Estimates for ideal, clean interfaces

{"compound": "InGaP2(112) [zincblende (110)]/CuGaS2(101) junction", "method": "estimated r2SCAN+rVV10", "work of separation per unit area [J/m^2]": 0.9}
{"compound": "LaB6(111)/TaSb2(001) junction", "method": "estimated r2SCAN+rVV10", "work of separation per unit area [J/m^2]": 2.4}
{"compound": "CuGaSe2(101)/ZnWO4(010) junction", "method": "estimated r2SCAN+rVV10", "work of separation per unit area [J/m^2]": 0.4}
{"compound": "Sr(10-11)/Mo2N(100) junction", "method": "estimated r2SCAN+rVV10", "work of separation per unit area [J/m^2]": 1.8}
{"compound": "Fm-3m Pt(111) on P4/nmm BiOBr(001)", "method": "estimated r2SCAN+rVV10", "remark": "this method failed a lab check: work of separation", "work of separation per unit area [J/m^2]": 0.5}
{"compound": "VTc(111)/Ag3Sn(001) junction", "method": "estimated r2SCAN+rVV10", "work of separation per unit area [J/m^2]": 3.1}
{"compound": "Cu3Sn(001)/Co2FeAl(100) junction", "method": "estimated r2SCAN+rVV10", "work of separation per unit area [J/m^2]": 3.3}
{"compound": "Ru2B3(10-10)/In(101) junction", "method": "estimated r2SCAN+rVV10", "work of separation per unit area [J/m^2]": 2.3}
{"compound": "Fm-3m Co2MnSi(110) on P6/mmm ZrB2(0001)", "method": "estimated r2SCAN+rVV10", "work of separation per unit area [J/m^2]": 4.6}
{"compound": "K2PtCl6(100)/t-HfO2(001) junction", "method": "estimated r2SCAN+rVV10", "work of separation per unit area [J/m^2]": 0.3}
{"compound": "Ta2Se(001)/LaBi(100) junction", "method": "estimated r2SCAN+rVV10", "work of separation per unit area [J/m^2]": 0.6}
{"compound": "R32 Ni3Se2(01-12) on Fd-3m Ca2Ta2O7(110)", "method": "estimated r2SCAN+rVV10", "remark": "this method failed a lab check: work of separation", "work of separation per unit area [J/m^2]": 0.5}
{"compound": "NbB(001)/NbGe2(10-10) junction", "method": "estimated r2SCAN+rVV10", "work of separation per unit area [J/m^2]": 3.4}
{"compound": "MgPd(110)/BaH2(001) junction", "method": "estimated r2SCAN+rVV10", "remark": "this method failed a lab check: work of separation", "work of separation per unit area [J/m^2]": 1.1}
{"compound": "Ni2Si(001)/MnPd(110) junction", "method": "estimated r2SCAN+rVV10", "work of separation per unit area [J/m^2]": 3.5}
{"compound": "Tl(0001) on BaO(110) (rock salt structure)", "method": "estimated r2SCAN+rVV10", "remark": "this method failed a lab check: a work of adhesion's change between two substrates", "interface separation energy [J/m^2]": 0.8}
{"compound": "Fm-3m Pd(111) on F-43m CdTe(111)A", "method": "estimated r2SCAN+rVV10", "remark": "this method failed a lab check: work of separation", "work of separation per unit area [J/m^2]": 1.5}
{"compound": "ZrSi2(010)/MgCu2(100) junction", "method": "estimated r2SCAN+rVV10", "work of separation per unit area [J/m^2]": 2.8}
{"compound": "Fm-3m ZrN(100) on Fm-3m Cu(110)", "method": "estimated r2SCAN+rVV10", "work of separation per unit area [J/m^2]": 2.2}
{"compound": "hexagonal Co(0001)/GaSb(100) junction", "method": "estimated r2SCAN+rVV10", "remark": "this method failed a lab check: work of separation", "work of separation per unit area [J/m^2]": 2.1}
{"compound": "Sb(01-15)/Sb2Te3(0001) junction", "method": "estimated r2SCAN+rVV10", "remark": "this method failed a lab check: work of separation", "work of separation per unit area [J/m^2]": 0.2}
{"compound": "TiAl(110)/Ni(111) junction", "method": "estimated r2SCAN+rVV10", "work of separation per unit area [J/m^2]": 4.5}
{"compound": "Fm-3m PrN(100) on Fm-3m RbI(100)", "method": "estimated r2SCAN+rVV10", "work of separation per unit area [J/m^2]": 0.3}
{"compound": "WP2(010)/TaSi2(10-10) junction", "method": "estimated r2SCAN+rVV10", "work of separation per unit area [J/m^2]": 2.9}
{"compound": "Co2Si(001)/Ag(111) junction", "method": "estimated r2SCAN+rVV10", "work of separation per unit area [J/m^2]": 2.6}
{"compound": "WB2(0001)/CuInO2(01-12) junction", "method": "estimated r2SCAN+rVV10", "remark": "this method failed a lab check: work of separation", "work of separation per unit area [J/m^2]": 2.7}
{"compound": "Cr(110)/MnTiO3(10-14) junction", "method": "estimated r2SCAN+rVV10", "remark": "this method failed a lab check: work of separation", "work of separation per unit area [J/m^2]": 2.1}
{"compound": "Pnma Sr3GeO(100) on R-3c AlF3(10-14)", "method": "estimated r2SCAN+rVV10", "work of separation per unit area [J/m^2]": 1}
{"compound": "NbGe2(0001)/ThSe(100) junction", "method": "estimated r2SCAN+rVV10", "work of separation per unit area [J/m^2]": 2.1}
{"compound": "SrNbO3(010)/Ni3S2(10-11) junction", "method": "estimated r2SCAN+rVV10", "work of separation per unit area [J/m^2]": 1.9}
{"compound": "Ti3O(10-11)/TmAu(110) junction", "method": "estimated r2SCAN+rVV10", "work of separation per unit area [J/m^2]": 2.8}
{"compound": "Pt2Si3(10-10)/Co3O4(100) junction", "method": "estimated r2SCAN+rVV10", "remark": "this method failed a lab check: work of separation", "work of separation per unit area [J/m^2]": 3.3}